Calculated results with some random noise added

| Crystal | Symmetry | Case | Method | Remark | Result |
|---|---|---|---|---|---|
| monoclinic ZrO2 | - | single Sc atom replacing Zr in the first coordination shell of the O vacancy | approximate HSE06 | at or just beyond a band edge in HSE06 | -1/-2 thermodynamic level (from VBM) 5.31 eV |
| 4H-SiC | P63mc | Cl substituting for C immediately neighbouring C at an interstitial site | approximate HSE06 | Cl_C–C_i(0) has rearranged away from the named sites; Cl_C–C_i(-1) has rearranged away from the named sites | thermodynamic 0/-1 level above the valence band 2.48 eV |
| α-quartz SiO2 | P3221 | nearest-neighbour pair of the Li_i defect and substitutional Zr on the Si site | approximate HSE06 | the host may rearrange around Zr_Si–Li_i(-1) | thermodynamic 0/-1 level above the valence band 6.33 eV |
| wurtzite GaN | - | Ca_Ga-Li_Ga pair | approximate HSE06 | - | (-2/-3) level measured from the valence band maximum 1.4 eV |
| rutile (TiO2) | - | complex of the Al_Ti substitutional defect and substitutional Mg on the Ti site at nearest-neighbour separation | approximate HSE06 | sensitive to the host's soft mode; the host may rearrange around Al_Ti–Mg_Ti(+1) | (+1/0) level measured from the valence band maximum 0.25 eV |
| HfSiO4 | I41/amd | Al_Si-Ti_Hf pair | approximate HSE06 | - | 0/-1 level, VBM-referenced 0.65 eV |
| silicon | - | substitutional Al on the Si site and the N_Si substitutional defect side by side | approximate HSE06 | at or just beyond a band edge in HSE06 | transition level above valence band (-1/-2) 1.02 eV |
| bixbyite Sc2O3 | - | Al on the Sc site next to a Zr_Sc substitution | approximate HSE06 | - | +1/0 thermodynamic level (from VBM) 5.35 eV |